Estimates, from a fitted model

Columns: ML-estimated volume per atom [Å³/atom]; ML-estimated Debye θ [K]; ML-estimated enthalpy of formation ΔH_f [eV/atom]
BeAg2C3Br4F3 = 21.4 133 -0.8
AgPF6 = 13.82 189 -2.4
PtSn3Pd3 (space group Cmcm) = 18.23 232 -0.60
MoGe6 = 17.39 397 -0.04
Ca3Al2Sb4 = 28.9 247 -0.8
PdOS = 16.12 253 -0.54
K3PrB2O6 (space group P2_1/c) = 15.06 354 -2.7
Pr5K4Br4 = 37.6 162 -1.2